(110)-oriented Bi4ZnAl2Th3Na2 surface [Fm-3m]
functional: ML-RPBE
DFT-RPBE adsorption energy E_ads of H: -0.40 eV

a-Sc-Mg-O-N (cation ratio Sc:Mg = 51:49, N/(N+O) = 0.1)
functional: ML-r2SCAN
remark: a learned potential made the glass
form. energy: -2.94 eV/atom

Fe2PbSe3 [Cmcm]
functional: ML-r²SCAN and HSE06
optical permittivity ε_opt: 10.2

InCuSe2 [P-4m2], vacancy-mediated Cu self-diffusion, ion charge: 1, path: the easiest
functional: ML-r²SCAN+rVV10 on a learned potential's paths
migration barrier: 1.07 eV

GaAs1−xSbx (x = 0.4375)/In0.0625Ga0.9375As0.8125P0.1875 heterojunction, (001) orientation, at the in-plane lattice constant of InP
functional: ML-HSE06 with spin–orbit coupling
remark: this method failed a lab check
valence band offset ΔEv (positive if lower in the second layer): 0.22 eV

a-Si-Y-Al-O-N (cation ratio Si:Y:Al = 65:22:13, N/(N+O) = 0.05)
functional: an ML model of a learned potential
volumetric mass density: 3.00 g/cm3

VNbO4 [C2/c], vacancy-mediated O self-diffusion, ion charge: -2, path: the easiest
functional: ML-r²SCAN+U on a learned potential's paths
migration barrier: 0.75 eV

CaSr2P2 [Pnma], P-site Te (TeP), under the most favorable growth conditions for the defect
functional: ML-r²SCAN with HSE06 band edges
remark: further charges may be stable
formation energy with the Fermi level at midgap: 0.37 eV

(111)-oriented ZrTi4O10 surface [P-1]
functional: ML-r2SCAN
surface energy γ: 0.91 J/m^2

amorphous Ge43Te19Sn38
functional: ML-r²SCAN+rVV10
remark: a learned potential made the glass
energy of formation from the elements: 0.09 eV/atom

Be4B contact to GaN(000-1)
functional: ML-r2SCAN
interfacial energy σ: -0.20 J/m^2

AlSiTe [P-3m1], interstitial H
functional: ML-r²SCAN with HSE06 band edges
remark: further charges may be stable
(0/+) thermodynamic transition level above the valence band edge: 0.44 eV

Cu3Au(111) on Pd2Si(11−21) (Fe2P structure)
functional: ML-r²SCAN+rVV10
remark: this method failed a lab check
ideal work of separation (W_sep): 2.84 J/m^2

(101)-oriented V5Sc4O surface [Immm]
functional: ML-r2SCAN
surface energy γ: 1.62 J/m^2

V5Si3 contact to AlSb(110)
functional: ML-r2SCAN
interfacial energy σ: 1.61 J/m^2

Al3ScN4 [Cm], vacancy on the N sublattice (VN)
functional: ML-HSE06
remark: further charges may be stable
(0/+) thermodynamic transition level above the valence band edge: 3.70 eV

Mg4Ge3Sb3As3S [Amm2]
functional: ML-r²SCANh
static dielectric constant κ: 12.3

CaHfO3/LaLuO3 on BaZr0.25Ti0.75O3(001)
functional: an ML model of a dielectric-dependent hybrid with spin–orbit coupling
remark: this method failed a lab check
valence band offset ΔEv (positive if lower in the second layer): -0.88 eV

InSb(100) (F-43m) covered by ZrSiSe(001) (P4/nmm)
functional: ML-r²SCAN+rVV10
remark: this method failed a lab check
separation work: 0.32 J/m^2

Zn2Be8PoTe9 [P1]
functional: ML-r²SCAN+rVV10
me*: 0.46 m₀

(201)-oriented HfY2CaSe6 surface [C2]
functional: ML-r2SCAN
surface energy γ: 0.50 J/m^2

In0.375Ga0.625As0.1875Sb0.8125/In0.375Al0.5Ga0.125Sb heterojunction, (001) orientation, at the in-plane lattice constant of In0.125Al0.875Sb
functional: ML-HSE06 with spin–orbit coupling
remark: this method failed a lab check
valence band offset ΔEv (positive if lower in the second layer): 0.12 eV

CaAu5 on ZnS(001)
functional: ML-r²SCAN with HSE06 band edges
remark: this method failed a lab check
Schottky barrier to the conduction band: 1.12 eV

a-Ga–Ge–Se (11 at.% Ga, 25 at.% Ge and 64 at.% Se)
functional: an ML model of a learned potential
volumetric mass density: 4.25 g/cm3

monolayer PdSe2 in contact with AuAl2(111)
functional: ML-r²SCAN+rVV10 with HSE06 band edges
remark: this method failed a lab check
Schottky barrier to the conduction band: 0.93 eV

GaAs0.1875Sb0.8125/In0.0625Al0.9375As0.0625P0.9375 on AlP(001)
functional: ML-HSE06 with spin–orbit coupling
remark: this method failed a lab check
conduction band offset ΔEc (positive if lower in the first layer): -0.18 eV

Pd2CuNi8 [Immm]
functional: ML-r2SCAN
ħω_p: 5.33 eV

Ba2MnO9P2 [C2/c]
functional: ML-r²SCAN+U
remark: without LO-TO splitting
ω_max(Γ): 1144 cm-1

I4/mmm XeF2(211) on P-3m1 Bi2O3(0001)
functional: ML-r²SCAN+rVV10 with HSE06 band edges
valence band offset ΔEv (positive if lower in the substrate): -2.33 eV

monolayer SnSe in contact with RuO2(110)
functional: ML-r²SCAN+rVV10
unrelaxed W_sep: 1.81 J/m^2

CaRhAuSi2 [I-4m2]
functional: ML-r2SCAN
formation energy: -0.70 eV/atom

amorphous Fe–Zr–Y–Si alloy (73 at.% Fe, 9 at.% Zr, 6 at.% Y and 12 at.% Si)
functional: ML-r2SCAN
remark: a learned potential made the glass
volumetric mass density: 6.84 g/cm3